Q: What does ML-r2SCAN+rVV10 with HSE06 band edges give for the cubic BaTe(100)/rhombohedral Fe2O3(10-11) heterointerface?
A: The conduction offset (film less substrate) is 0.36 eV.

Task: estimate the ML-r2SCAN+rVV10 result for AsRh2Te3Y6 in C2/m.
Answer: permittivity at 633 nm (ε1) 10.9

Task: estimate the ML-r2SCAN meta-GGA result for Au2InLaLi in P4/nmm.
Answer: states at the Fermi level 0.619 per eV per atom

Q: What does ML-r2SCAN meta-GGA give for Nd3Ni16P2Si6Sm in Amm2?
A: The cohesive energy is 5.19 eV/atom.

Q: What does ML-r2SCAN meta-GGA give for Sc4As3Se in P-6m2?
A: The highest phonon frequency is 295 cm-1.

Q: What does ML-r2SCAN+U shifted to the HSE06 gap give for Br3NdTi in Pnma?
A: The birefringence at 589 nm is 0.223.

Task: estimate the ML-r2SCAN with HSE06 band edges result for a Zr substitutional on O in Ca4O19P6 in P-1 (at the chemical potential limit most favorable to the defect) (remark: further charges may be stable).
Answer: formation energy with Fermi level at valence band top (charge 0) 5.49 eV

Task: estimate the ML-r2SCAN meta-GGA result for cubic spinel CuIn5S8.
Answer: electronic polarisability 49.7 Å³ per formula unit

Task: estimate the ML-r2SCAN meta-GGA result for AgNO3 in R3m.
Answer: ionic permittivity 3.87

Task: estimate the ML-r2SCAN meta-GGA result for Ge2Nb2Pd in C2/m.
Answer: highest plasma frequency 2.19 eV

Q: What does ML-r2SCAN+rVV10 give for BiH21N9 in Pc?
A: The transverse sound speed is 1.71 km/s.

Q: What does ML-r2SCAN+rVV10 give for Ag2La3Sb4 in C2/m?
A: The states at Fermi level is 0.271 per eV per atom.

Task: estimate the ML-r2SCAN meta-GGA result for Cu5In2Mg5Pd8 in P-62m.
Answer: interband ε2 (2 eV) 10.8

Task: estimate the ML-r2SCAN+rVV10 result for a-Te0.58Ge0.24Sb0.18 (remark: a learned potential made the glass).
Answer: mean bond length 2.800 Å

Q: What does ML-r2SCAN with spin–orbit coupling give for Ta2Co5H25C18O19F in P2_1?
A: The conduction spin splitting is 0.3 meV.

Task: estimate the ML-r2SCAN meta-GGA result for CaLi2Nb2O7 in Cmcm.
Answer: hydrostatic bulk modulus 122 GPa